Approximate values from a learned model for known or invented materials (not calculations)

Q: What does ML-r²SCAN with HSE06's shift give for non-crystalline Ag6Se94 (remark: a learned potential made the glass; this method failed a lab check)?
A: The predicted E_Tauc is 1.09 eV.

Q: What does ML-r²SCAN with HSE06's shift give for non-crystalline Ti0.61Al0.3Mg0.09O1.76 (remark: a learned potential made the glass; this method failed a lab check)?
A: The predicted E_Tauc is 4.17 eV.